| crystal | symmetry | functional | result |
|---|---|---|---|
| amorphous Si0.79Ta0.21OxNy (N/(N+O) = 0.33) | - | an ML model of a learned potential | mass per unit volume 3.77 g cm⁻³ |
| Ca2P3Pa(5 1 0) slab | C2/m | ML-r²SCAN | ΔE_H* (r2SCAN) 0.13 eV |